Compound	Symmetry	Theory	Efficiency of an ideal solar cell 0.5 μm thick by direct absorption [%]
CsK2Ir3Bi2	R-3m	ML-r2SCAN+rVV10 shifted to the HSE06 gap	25.9